monoclinic RbScP$_{2}$O$_{7}$ [No. 14] was studied in ML-r²SCAN shifted to the HSE06 gap, where its Abbe number equals 66.
monoclinic Rh$_{2}$ZnSi$_{2}$ [No. 12] was studied in ML-r2SCAN meta-GGA (remark: probably metallic, and in good metals electrons carry most of the heat), where its minimum lattice thermal conductivity κ$_{min}$ equals 1.17 W m⁻¹ K⁻¹.